Learned estimates of DFT results (not first-principles results):

ML-r²SCAN+rVV10 predicts that Al3Sc(111) on Ti2N(111) (anti-rutile structure) (remark: this method failed a lab check) has a reversible work per unit area to separate the interface into two free surfaces of 2.43 J/m^2.
ML-r²SCAN+rVV10 predicts that Cr(110) on LaPO4(001) (monazite structure) (remark: this method failed a lab check) has a reversible work per unit area to separate the interface into two free surfaces of 1.21 J/m^2.
ML-r²SCAN+rVV10 predicts that Ti(0001) in contact with Al-ended Nb2AlC(0001) (211 MAX type) (remark: this method failed a lab check) has a reversible work per unit area to separate the interface into two free surfaces of 4.11 J/m^2.
ML-r²SCAN+rVV10 gives W(110) on Ta2C(01−11) (anti-CdI2 structure) (remark: this method failed a lab check) a reversible work per unit area to separate the interface into two free surfaces of 4.85 J/m^2.